Output of a DFT surrogate for real and hypothetical materials (not calculations)

With ML-r²SCAN + SOC, we obtain for CsTlH5V3O12 (Cc) a spin splitting of the valence band of 0.45 meV.